ML-HSE06 gives cubic Ca6MnO8 (No. 225) an electronic permittivity of 3.5. ML-HSE06 + spin-orbit coupling predicts that the AlAs0.0625Sb0.9375/GaAs0.3125P0.6875 interface (substrate: In0.6875Ga0.3125As(001)) (remark: this method failed a lab check) has a hole barrier from the first layer into the second of 0.2 eV. an ML model of a dielectric-dependent hybrid + spin-orbit coupling gives PbZrO3/AgNbO3 on GdScO3(001) (remark: this method failed a lab check) an electron barrier from the first layer into the second of -1.2 eV. ML-r²SCAN gives the (10-10) surface of trigonal ScMgPd2Ga2 (No. 164) a work function of 4.2 eV.